Estimates from a network trained on simulations for real and hypothetical materials (not calculations)

Compound	Space group	Functional	Reflectivity (650 nm) [%]
La6Mg3P3Pd16	P21/m	ML-r²SCAN	50.3
tetragonal PdBaSi6	P4/mmm	ML-r²SCAN	50.6
orthorhombic AlGa5Rh6	Immm	ML-r²SCAN	45.0
trigonal ScLa2Sr3O9	P-3m1	ML-r2SCAN+U	5.6
Hf15Ti3Al5Sn	I4mm	ML-r²SCAN	55.5
orthorhombic Pt4Sr3Ge4	Immm	ML-r²SCAN	57.5
cubic Co4TiZr	F-43m	ML-r²SCAN	62.9
Sr3AuSe4	Cmmm	ML-r2SCAN+rVV10	13.7
Rb3Ta3C2SeS	Cm	ML-r²SCAN	29.1
orthorhombic AuAg3Ge	Cmcm	ML-r²SCAN	69.0
BiSi3	Pmm2	ML-r2SCAN+rVV10	50.4
tetragonal Cu3Ga3Zn8Mg	P4/mmm	ML-r²SCAN	81.1
monoclinic Mn8MoNb3	Cm	ML-r²SCAN	58.2
tetragonal Pt3Mn3Mg	I4/mmm	ML-r²SCAN	59.9
rhombohedral CuMg3Ge8	R3m	ML-r²SCAN	56.9
tetragonal GdOSi	P-42m	ML-r²SCAN	41.1